Crystal, Space group, Method, Result
SrNi2Sn2, C2/m, ML-r²SCAN, shear modulus 31 GPa
W2Te2Se, C2/m, ML-r²SCAN+rVV10, enthalpy of formation -0.1 eV per atom